Output of a DFT surrogate for known or invented materials (not first-principles results):

| crystal | symmetry | system | functional | remark | result |
|---|---|---|---|---|---|
| Nb(110)/1L HfS2 contact | - | - | ML-r²SCAN+rVV10 with HSE06 band edges | this method failed a lab check | electron barrier 0.44 eV |
| monoclinic BaAgTaS4 | P2_1/m, No. 11 | - | ML-r²SCAN+rVV10 | - | mean electron mass 1.62 electron masses |
| Ni2Si(100)/ZnGeAs2(110) | - | - | ML-r²SCAN+rVV10 | this method failed a lab check | work of separation 2.19 J/m² |
| orthorhombic Pb7Sr3O2(110) surface | Cmmm, No. 65 | - | ML-r2SCAN meta-GGA | - | work function 3.37 eV |
| a-Si0.38Al0.37Ti0.25O1.606N0.14 | - | - | an ML model of a learned potential | - | density 2.87 g/cm³ |
| rhombohedral Hf4Sc2Sn2SbO3 | R-3, No. 148 | - | ML-r2SCAN meta-GGA | - | energy of formation -1.75 eV per atom |
| monoclinic SrNd5P3O16 | P2_1/m, No. 11 | Ca-for-Nd substitution | an ML model of the study of a defect (r²SCAN, against HSE06's band edges, with one trapped carrier's self-interaction removed) | further charges may be stable | defect's formation energy in mid-gap, under the growth that favours it -0.75 eV |
| monoclinic Ag2CdGeTeSe3 | Cm, No. 8 | S-for-Se substitution | ML-r²SCAN+rVV10 with HSE06 band edges | further charges may be stable | transition level above valence band (0/-1) 1.04 eV |
| MgZn2MoN4 | I-42m | (102) surface | ML-r2SCAN meta-GGA | - | ionization potential 5.04 eV |
| a-Si0.55Ta0.3Zr0.1P0.05O1.251N0.616 | - | - | ML-r²SCAN with HSE06's shift | a learned potential made the glass; this method failed a lab check | predicted Tauc gap 3.72 eV |
| monoclinic SrGe2PbSe4 | P2_1/c, No. 14 | - | ML-r²SCAN+rVV10 | - | energy of formation -0.85 eV per atom |
| monoclinic CaBi2O4 | C2/m, No. 12 | Dy-for-Ca substitution | ML-HSE06 hybrid DFT | further charges may be stable; 4f levels left out | transition level above valence band (+1/0) 3.01 eV |
| LaGaO3(100)/Nb2Se3(10-1), coincidence cell 2 | - | - | ML-r²SCAN+rVV10 | this method failed a lab check | work of separation 0.70 J/m² |
| I4/mcm SrS2(112) on Fd-3m Si(100), fit 3 | - | - | ML-r²SCAN+rVV10 | this method failed a lab check | work of separation 1.38 J/m² |
| Pnma LaLuO3(100) on Pnma Ca2Si(100) | - | - | ML-r²SCAN+rVV10 | this method failed a lab check | work of separation 1.20 J/m² |
| monoclinic Cs2K2Ti5O12 | C2/m, No. 12 | - | ML-r2SCAN meta-GGA | - | mean electron mass 5.1 electron masses |
| ErPt3/6H-SiC(000-1) stack | - | - | ML-r²SCAN with HSE06 band edges | this method failed a lab check; 4f levels left out | electron barrier 0.96 eV |
| InAsP (18.75% P)/In0.0625Al0.9375As0.875Sb0.125 heterojunction, strained to GaAs (110) | - | - | ML-HSE06 + spin-orbit coupling | this method failed a lab check | electron barrier from the first layer into the second 0.56 eV |
| monoclinic Sr2RuBa3 | C2/c, No. 15 | - | ML-HSE06 hybrid DFT | - | predicted band gap 0.00 eV |
| a-B47H35N18 (ρ = 1.985 g/cm³) | - | - | ML-r2SCAN meta-GGA | a learned potential made the glass | static dielectric constant 6.94 |
| monoclinic LaW2SbO9 | C2/c, No. 15 | - | ML-r²SCAN+U, with HSE06's ε∞ | - | static permittivity 10.5 |
| VAu2/ZnO(0001) stack | - | - | ML-r²SCAN with HSE06 band edges | this method failed a lab check | electron barrier -0.59 eV |
| orthorhombic BaPbS3 | Pnma, No. 62 | Ba antisite on the Pb site | ML-HSE06 hybrid DFT | further charges may be stable | transition level above valence band (0/-1) 0.69 eV |
| In0.3125Al0.375Ga0.3125Sb/InAsP (6.25% P) heterojunction, strained to AlAs0.875Sb0.125 (001) | - | - | ML-HSE06 + spin-orbit coupling | this method failed a lab check | electron barrier from the first layer into the second -0.75 eV |